crystal  symmetry  functional  elastic constant C11 [GPa]
Rb2Se2O7  C2/c  ML-r²SCAN  35
Ba6AuAg  I4/mmm  ML-r²SCAN  25
Ba3La10Al24Si2  Immm  ML-r²SCAN  116
LaTaPd6  P4/mmm  ML-r²SCAN  234
SrLaMnO4  Cmcm  ML-r²SCAN+U  239
MgSeO4  Pbcn  ML-r²SCAN  179
SnSbSe3  P21/m  ML-r²SCAN+rVV10  61
Sc8PTe4S3  R-3m  ML-r²SCAN+rVV10  148
Ge5MgS6  C2/m  ML-r²SCAN  116
ZrNi4Hf8  I4/mmm  ML-r²SCAN  220
Mo3Pd3Pt2  Pmmm  ML-r²SCAN  376
Ca2In4Re2O15  P4mm  ML-r²SCAN  213
V2MnSi  Ama2  ML-r²SCAN  341
CsRh2Sb2  I4/mmm  ML-r²SCAN  102
CuCo2Se4  Fd-3m  ML-r²SCAN  148
HgPdTeO6  P-31c  ML-r²SCAN+rVV10  257
Ge3WF10  R3m  ML-r²SCAN  38
Y2MgIr3Ga4  P-4m2  ML-r²SCAN  140
Ag2BiAlS4  Pmn21  ML-r²SCAN+rVV10  74
Au2InSn3  Pn-3m  ML-r²SCAN  87
La3AlIn3Ga2  P-62m  ML-r²SCAN  90
Li3Y3(BO3)4  P63mc  ML-r²SCAN  199
C9H12LiPO3  P-1  ML-r²SCAN+rVV10  19
Mg2Zn11TeIr2  P-3m1  ML-r²SCAN  152
NdZr2P2  I4/mmm  ML-r²SCAN  172
BaCa3La4Zn4Pt4  P2/c  ML-r²SCAN  71
In4Sb3P  Pmm2  ML-r²SCAN+rVV10  87
Sc6MgN2  P-3m1  ML-r²SCAN  188
Ni12B3P  Pm  ML-r²SCAN  341
Sn8C3OI4  R-3m  ML-r²SCAN  67
Sr2Ga2Te  P63/mmc  ML-r²SCAN+rVV10  83
La2Pd3P  Fmmm  ML-r²SCAN  133